These calculated values have been blurred a little, so none is exact.

Entry for the KH(110)/Ca3GeO(121) interface: approximate r2SCAN+rVV10 with HSE06 band edges conduction band offset of KH with respect to Ca3GeO = about 0.47 eV.
Estimated conduction band offset of Bi2Sn2O7 with respect to PbS for the Bi2Sn2O7(110)/PbS(110) interface (approximate r2SCAN+rVV10 with HSE06 band edges): -0.1 eV.
For the BiOBr(001)/Cu2CdSiTe4(001) interface, we find the approximate r2SCAN+rVV10 with HSE06 band edges conduction band offset of BiOBr with respect to Cu2CdSiTe4 to be about -1.11 eV.
Within the approximate r2SCAN+rVV10 with HSE06 band edges approximation, the conduction band offset of BaTiO3 with respect to Sr2Sn for the tetragonal BaTiO3(110)/Sr2Sn(001) interface takes the value -1.05 eV.
Evaluating the conduction band offset of SnO2 with respect to ScAlN2 for the SnO2(100)/ScAlN2(010) [wurtzite (10-10)] interface with approximate r2SCAN+rVV10 with HSE06 band edges gives about -2.9 eV.
According to approximate r2SCAN+rVV10 with HSE06 band edges, the conduction band offset of CdSe with respect to PbS for P63mc CdSe(10-10) on Fm-3m PbS(111) equals about -0.42 eV.
Property: conduction band offset of SiC with respect to PdF4; system: the 4H SiC(11-20)/PdF4(100) interface; approximate r2SCAN+rVV10 with HSE06 band edges value: about 1.17 eV.
Evaluating the conduction band offset of GaGeTe with respect to La2TiO5 for the GaGeTe(0001)/La2TiO5(001) interface with approximate r2SCAN+rVV10 with HSE06 band edges gives -2.61 eV.
Applied to the CaGeN2(110)/TeO2(110) interface, approximate r2SCAN+rVV10 with HSE06 band edges gives the conduction band offset of CaGeN2 with respect to TeO2 as 1.8 eV.
If you need the conduction band offset of CdS with respect to CuGaS2 for the cubic CdS(110)/CuGaS2(110) interface, approximate r2SCAN+rVV10 with HSE06 band edges gives -0.75 eV.
Approximate r2SCAN+rVV10 with HSE06 band edges predicts the conduction band offset of Sr2ZnN2 with respect to BaAl2O4 for the Sr2ZnN2(001)/BaAl2O4(0001) interface to be -0.85 eV.
This section concerns the La3TaO7(100)/SrTiN2(001) interface, whose conduction band offset of La3TaO7 with respect to SrTiN2 in approximate r2SCAN+rVV10 with HSE06 band edges is about 1.0 eV.
Approximate r2SCAN+rVV10 with HSE06 band edges puts the conduction band offset of KSmS2 with respect to CaCO3 for the KSmS2(10-11)/CaCO3(10-14) interface (remark: 4f levels left out) at -2.17 eV.
Approximate r2SCAN+rVV10 with HSE06 band edges conduction band offset of TlF with respect to PbF2 for the TlF(001)/PbF2(110) interface: about -1.42 eV.
